Please note that all values here are machine-learned estimates of the indicated method's results, not actual calculations or measurements. Some random noise has been added.

The ML-predicted HSE06 data give the binding energy (neutral pair relative to its separate neutral parts, positive if bound) for the 1NN complex of one F atom in place of a host Si atom with Mg on the Si sublattice in SiGe, ordered as zinc blende (the real alloy is random) as about 1.6 eV.
For reference, the ML-predicted HSE06 defect-pair binding energy for the H interstitial paired with the Nb-on-Ge substitution at nearest-neighbour distance in SiGe (F-43m) (remark: all defects neutral) is 1.7 eV.
Entry for the complex formed when the Ni_i defect joins a vacancy with two P on neighbouring lattice sites in silicon: ML-predicted HSE06 trapping energy (energy released when the neutral cluster binds one more neutral interstitial) = 3.4 eV.
In the ML-predicted HSE06 description of the complex formed when a single Fe interstitial joins the vacancy-dopant cluster Sb4V in Ge, the capture energy (drop in energy on adding one neutral interstitial to the neutral cluster) is 2.2 eV.
For a system consisting of an extra vanadium atom between lattice sites attached to a monovacancy with one C substituted in its first shell in silicon (remark: all defects neutral), the ML-predicted HSE06 interstitial trapping energy is 3.87 eV.
